formula & space group & theory & unscreened plasma frequency [eV] \\
\hline
MgCoZn$_{2}$ & Cmcm, #63 & ML-r2SCAN meta-GGA & 3.6 \\
Al$_{6}$GaGeMo$_{6}$W$_{2}$ & Pmc2$_{1}$, #26 & ML-r2SCAN meta-GGA & 2.8 \\
Nb$_{3}$Te$_{2}$ & I4/mmm, #139 & ML-r2SCAN+rVV10 & 4.1 \\
YMnSi2Mo2Pt4Rh4 & I-4m2 & ML-r2SCAN meta-GGA & 2.7 \\
Sc$_{4}$SbTe$_{4}$ & C2/m, #12 & ML-r2SCAN meta-GGA & 2.6 \\
MnFe$_{5}$Al$_{6}$ & P4$_{2}$/mmc, #131 & ML-r2SCAN meta-GGA & 2.7 \\
SrZnO & Pbcm, #57 & ML-r2SCAN meta-GGA & 2.2 \\
Sr$_{3}$LaAg$_{8}$Sb$_{6}$As$_{2}$ & P$\bar{3}$m1, #164 & ML-r2SCAN+rVV10 & 2.7 \\
La$_{4}$Al$_{3}$Ga$_{5}$ & Pm, #6 & ML-r2SCAN meta-GGA & 2.4 \\
Ca$_{3}$Mg$_{2}$Ti$_{6}$RuPt$_{8}$ & C2/m, #12 & ML-r2SCAN meta-GGA & 2.2 \\
ZrNb5C5 & C2/m & ML-r2SCAN meta-GGA & 3.6 \\
LaAlSi & P-6m2 & ML-r2SCAN meta-GGA & 2.2 \\
Cs$_{2}$Cu$_{3}$FeF$_{12}$ & R$\bar{3}$m, #166 & ML-r2SCAN+U & 1.0 \\
ZrTi$_{7}$Mo$_{6}$Ir$_{2}$ & Pmmm, #47 & ML-r2SCAN meta-GGA & 4.6 \\
TaNb$_{3}$Mo & P$\bar{1}$, #2 & ML-r2SCAN meta-GGA & 6.2 \\
BaAlInAuO & Pmm2, #25 & ML-r2SCAN+rVV10 & 3.9 \\